Neither calculated nor measured, every value below is a machine-learned model's estimate of what the named method would find. Some random noise has been added.

Checked the surrogate HSE06 sequential binding energy (energy with which the preformed neutral cluster holds one further neutral interstitial) for Si (Fd-3m) containing H at an interstitial site attached to a vacant site bordered by two In in substitutional positions and got about 1.98 eV.
For a complex of the Y_Si substitutional defect and the F_Si substitutional defect at nearest-neighbour separation in Si (Fd-3m), we find the surrogate HSE06 binding energy (energy released when two neutral defects form a neutral pair) to be 4.02 eV.
Based on surrogate HSE06, the capture energy (drop in energy on adding one neutral interstitial to the neutral cluster) for the defect in germanium made by adding one Cl atom in an interstitial position to a vacancy decorated with two Se on adjacent substitutional sites is estimated at 3.0 eV.
Surrogate HSE06 predicts the neutral binding energy (referenced to the two isolated neutral defects, positive if pairing is favoured) for the 1NN complex of a single S interstitial with substitutional Nb in Ge to be 1.9 eV.
Our surrogate HSE06 estimate of the neutral-interstitial binding energy for vanadium at an interstitial site attached to a complex of one vacancy and one S on adjoining lattice sites in Si is 2.6 eV.
Going by surrogate HSE06, the pair dissociation energy (energy needed to split the neutral pair into isolated neutral defects) for the Ga_Si substitutional defect adjacent to the Re_Ge substitutional defect in SiGe, ordered as zinc blende (the real alloy is random) should be about 0.02 eV.
Based on surrogate HSE06, the neutral-state binding energy for a single As atom replacing Ge next to one Si atom in place of a host Ge atom in germanium is estimated at about 0.33 eV.
Estimated neutral-pair binding energy (positive when the pair is more stable than its separate neutral parts) for the As_Si substitutional defect directly beside a single Ge vacancy in SiGe, ordered as zinc blende (the real alloy is random) (surrogate HSE06): 2.0 eV.
We report the surrogate HSE06 neutral-interstitial binding energy for interstitial Cl added to the Se2V complex in germanium as 2.7 eV.
Surrogate HSE06 predicts the overall cluster binding energy (all species neutral, positive when more stable than the fully separated parts) for the dopant-decorated vacancy Bi3NV in silicon to be about 7.54 eV.
